Machine-learning estimates, not calculations

{"formula": "Pna21 ZnGeN2(100) on P-3m1 CaCd2P2(10-11)", "xc": "ML-estimated r2SCAN+rVV10", "work of separation [J/m²]": 1.15}
{"formula": "NbB(010) [Cmcm] with a NiSb2(101) [Pnnm] overlayer", "xc": "ML-estimated r2SCAN+rVV10", "work of separation [J/m²]": 3}
{"formula": "Cu3NbS4(110) [P-43m] with a CuAu3(110) [Pm-3m] overlayer", "xc": "ML-estimated r2SCAN+rVV10", "remark": "this method failed a lab check: work of separation", "work of separation [J/m²]": 1.3}
{"formula": "Nb21S8(100) [I4/m] with a Ni(111) [Fm-3m] overlayer", "xc": "ML-estimated r2SCAN+rVV10", "work of separation [J/m²]": 3.64}
{"formula": "Fm-3m NbC(100) on Pm-3m TmTl(111)", "xc": "ML-estimated r2SCAN+rVV10", "work of separation [J/m²]": 1.87}
{"formula": "NiB(111) [Cmcm] with a TiB2(0001) [P6/mmm] overlayer", "xc": "ML-estimated r2SCAN+rVV10", "work of separation [J/m²]": 5.43}
{"formula": "Ni5Ge3(110) [C2] with a TiSi(001) [Pnma] overlayer", "xc": "ML-estimated r2SCAN+rVV10", "work of separation [J/m²]": 3.02}
{"formula": "C2/m SrBi2O4(100) on Pbca PdSe2(001)", "xc": "ML-estimated r2SCAN+rVV10", "work of separation [J/m²]": 0.34}
{"formula": "Fd-3m Ti2C(111) on Pnnm CaCl2(010)", "xc": "ML-estimated r2SCAN+rVV10", "remark": "this method failed a lab check: work of separation", "work of separation [J/m²]": 1.26}
{"formula": "Ba2ZnN2(001) [I4/mmm] with a ZnSnP2(110) [I-42d] overlayer", "xc": "ML-estimated r2SCAN+rVV10", "work of separation [J/m²]": 0.97}
{"formula": "C2/m Nb2Se(001) on P-3m1 PtS2(0001)", "xc": "ML-estimated r2SCAN+rVV10", "remark": "this method failed a lab check: work of separation", "work of separation [J/m²]": 0.71}
{"formula": "AlTi4N3(0001) [P6_3/mmc] with a TmAu(100) [Pm-3m] overlayer", "xc": "ML-estimated r2SCAN+rVV10", "work of separation [J/m²]": 3.7}